| Formula | Symmetry | Theory | Remark | Result |
|---|---|---|---|---|
| Ca1 Sm2 Te4(101) slab | Pnma | ML-DFT-r2SCAN | - | surface energy 0.5 J/m² |
| CuAu(101) on BaO-ended BaZrO3(001) (cubic perovskite structure) | - | ML-r2SCAN+rVV10 | this method failed a lab check | work of separation 0.8 J/m² |
| Ca5Si3/InGaP2(110) | - | ML-DFT-r2SCAN | - | interface energy -0.7 J/m² |
| Ge1 S1 Sb1 | P222_1 | ML-r2SCAN+rVV10 | - | formation energy -0.2 eV per atom |